Q: What does ML-r2SCAN and r2SCAN+rVV10 give for LiCu3TiSe4 [P-43m]?
A: The electronic dielectric constant is 6.70.

Q: What does ML-r2SCAN meta-GGA give for Ir$_{3}$Ba$_{4}$ [R$\bar{3}$m]?
A: The plasma energy ħω_p is 2.36 eV.